Machine-learning estimates, not calculations

Within surrogate r²SCAN+rVV10, an antifluorite Na2Te (110)/cubic GeTe (110) junction is found to have a work of separation per unit area of 0.39 J m-2. a hexagonal ScB2 (10-11)/Cu3Au-type NbIr3 (110) junction was studied in surrogate r²SCAN+rVV10, where its work of separation per unit area equals 4.62 J m-2.